Neural-network predictions.

[ML-DD-RSH-CAM] molybdenum sulfoselenide [R3m, no. 160], H_i defect (remark: further charges may be stable): (+1/0) donor level above the valence band = 0.96 eV
[ML-HSE06] Sn2Ca5As6 [Pbam, no. 55], O_As defect (remark: further charges may be stable): (+1/0) donor level above the valence band = 0.58 eV